Surrogate-model predictions

At the ML-estimated HSE06 level, a H atom at an interstitial site beside K at a Ge site in rutile GeO2 (space group P42/mnm) (remark: shallow levels aren't counted) shows a distance of the -1/-2 level below the conduction band of 2.21 eV.
According to estimated HSE06, Li on Zn's site next to O on Zn's site in wurtzite ZnO (space group P63mc) (remark: shallow levels aren't counted) has a CBM-referenced depth of ε(+1/0) of 1.19 eV.